Surrogate-model predictions

estimated r2SCAN+rVV10 predicts that Pm-3m SrZrO3 (110) on top of P4_12_12 SiO2 (100) has a W_sep of 2.73 J/m2.

estimated r2SCAN+rVV10 predicts that R-3c Zr3O (11-23) on top of Fm-3m DyH2 (111) has a W_sep of 2.02 J/m2.

estimated r2SCAN+rVV10 gives Cmcm YSi(010) on I-42d CdSnAs2(110) (remark: this method failed a lab check: work of separation) a W_sep of 1.58 J/m2.

estimated r2SCAN+rVV10 predicts that R3m NiS (11-20) on top of Pm-3m VTc (111) has a W_sep of 3.34 J/m2.

estimated r2SCAN+rVV10 predicts that Fm-3m PtSn2 (110) on top of P4_2/mnm SnO2 (110) (remark: this method failed a lab check: work of separation) has a W_sep of 0.96 J/m2.

estimated r2SCAN+rVV10 gives Fm-3m CaF2 (110) on top of Fm-3m LiCl (100) a W_sep of 0.46 J/m2.

estimated r2SCAN+rVV10 gives P-62m TaN (10-10) on top of Pnma Li3PO4 (100) (remark: this method failed a lab check: work of separation) a W_sep of 1.28 J/m2.

estimated r2SCAN+rVV10 predicts that Fd-3m LaRh2(111) on P-3m1 PtTe2(0001) has a W_sep of 1.77 J/m2.

estimated r2SCAN+rVV10 gives Pmn21 Cu2CdSiSe4(010) on I4/m Ga2Te5(100) a W_sep of 0.3 J/m2.

estimated r2SCAN+rVV10 gives F-43m AlAs (110) on top of Cc Cu2SiSe3 (010) a W_sep of 1.58 J/m2.

estimated r2SCAN+rVV10 gives I-4 Cu2ZnSnS4 (001) on top of Fm-3m MnS (100) a W_sep of 0.98 J/m2.

estimated r2SCAN+rVV10 predicts that Pm-3m YbPd (110) on top of Fm-3m K2Se (111) (remark: this method failed a lab check: work of separation) has a W_sep of 0.7 J/m2.